About these data: all values are estimated by a machine-learned model of the named method and are neither calculated nor measured. Some random noise has been added.

Going by estimated HSE06, the incremental binding energy (separate cluster and interstitial minus the combined complex, all neutral) for the Ta interstitial added to the vacancy-centred Mg2V cluster in Ge (Fd-3m) should be 1.7 eV.
We report the estimated HSE06 neutral-pair binding energy for one Mg atom in place of a host Ge atom in the first coordination shell of a single F interstitial in SiGe as 1.9 eV.
The table lists the estimated HSE06 interstitial detachment energy (cost of moving the added interstitial far from the cluster, all species neutral) for a vacancy with two Zn on neighbouring lattice sites in Si (Fd-3m) after capturing an interstitial Pd atom as 2.9 eV.
If estimated HSE06 is used for the Pd interstitial trapped by the vacancy-centred In3V cluster in silicon, the resulting interstitial trapping energy (energy before capture minus energy after, neutral charge states throughout) is 2.04 eV.
Going by estimated HSE06, the full dissociation energy (cost of separating the cluster into a vacancy and individual dopants, all neutral) for a dopant-vacancy complex of composition N3AsV in Ge should be 7.1 eV.
In this work, the binding energy (separated minus paired, all defects neutral) for the nearest-neighbour pair of Mg substituting for Ge and Sb on the Ge sublattice in SiGe at the estimated HSE06 level is 1.21 eV.
For Si containing the F_i defect attached to a vacancy with three Te on neighbouring lattice sites, the estimated HSE06 interstitial binding energy (relative to the existing neutral cluster and a distant neutral interstitial, positive if bound) is 2.6 eV.
This section concerns the Zr interstitial paired with Nb occupying one Ge site at nearest-neighbour distance in germanium, whose pairing energy (isolated neutral defects minus neutral pair, positive if bound) in estimated HSE06 is 1.42 eV.
Applied to substitutional W on the Si site next to one Pt atom in place of a host Si atom in SiGe (F-43m), estimated HSE06 gives the pair stabilization energy (energy saved by combining two neutral defects into a neutral complex) as 0.6 eV.
The short answer is that the estimated HSE06 defect-pair binding energy (all species neutral, positive for attraction) for As substituting for Si adjacent to the Nb interstitial in Si is 0.9 eV.
For the binding energy (separated minus paired, all defects neutral) of the nearest-neighbour pair of one Se atom in place of a host Ge atom and substitutional Se on the Si site in SiGe, estimated HSE06 yields 1.95 eV.
Going by estimated HSE06, the pairing energy (isolated neutral defects minus neutral pair, positive if bound) for a defect pair in SiGe with substitutional In on the Ge site next to Ga substituting for Si should be 0.3 eV.
